Estimated by a model fitted to DFT

{"formula": "orthorhombic Pd₂B(010)/rock-salt ThP(100)", "xc": "surrogate r²SCAN+rVV10", "work per unit area to separate the interface into two free surfaces [J m⁻²]": 2.08}
{"formula": "hexagonal SrAg₅(101̄0)/cubic ThN(100)", "xc": "surrogate r²SCAN+rVV10", "work per unit area to separate the interface into two free surfaces [J m⁻²]": 1.87}
{"formula": "orthorhombic TiSi(001)/CsCl-type SmRh(110)", "xc": "surrogate r²SCAN+rVV10", "work per unit area to separate the interface into two free surfaces [J m⁻²]": 2.76}
{"formula": "orthorhombic Ni₂Ge(101)/monoclinic SrAl₄O₇(100)", "xc": "surrogate r²SCAN+rVV10", "remark": "this method failed a lab check: work of separation", "work per unit area to separate the interface into two free surfaces [J m⁻²]": 0.74}
{"formula": "cubic LaP(100)/orthorhombic RuP₂(101)", "xc": "surrogate r²SCAN+rVV10", "work per unit area to separate the interface into two free surfaces [J m⁻²]": 1.82}
{"formula": "marcasite-type CuSe₂(010)/α-CdP₂(110)", "xc": "surrogate r²SCAN+rVV10", "remark": "this method failed a lab check: work of separation", "work per unit area to separate the interface into two free surfaces [J m⁻²]": 0.62}
{"formula": "Li(110) on PbWO4(101) (scheelite structure)", "xc": "surrogate r²SCAN+rVV10", "remark": "this method failed a lab check: a work of adhesion's change between two substrates", "reversible work per unit area to separate the interface into two free surfaces [J m⁻²]": 1.25}
{"formula": "Fm-3m ErAs(100) on I41/amd Mg2NF(001)", "xc": "surrogate r²SCAN+rVV10", "remark": "this method failed a lab check: work of separation", "work per unit area to separate the interface into two free surfaces [J m⁻²]": 1.4}
{"formula": "antifluorite Mg₂Si(110)/rhombohedral MnTiO₃(0001)", "xc": "surrogate r²SCAN+rVV10", "work per unit area to separate the interface into two free surfaces [J m⁻²]": 1.52}
{"formula": "cubic Fe₄N(111)/trigonal TiS₂(0001)", "xc": "surrogate r²SCAN+rVV10", "remark": "this method failed a lab check: work of separation", "work per unit area to separate the interface into two free surfaces [J m⁻²]": 2.28}
{"formula": "rhombohedral CdCN₂(011̄2)/tetragonal Ag₄SiO₄(111)", "xc": "surrogate r²SCAN+rVV10", "work per unit area to separate the interface into two free surfaces [J m⁻²]": 0.85}
{"formula": "I4/mmm In(001) on Cmc21 WP2(111)", "xc": "surrogate r²SCAN+rVV10", "work per unit area to separate the interface into two free surfaces [J m⁻²]": 1.66}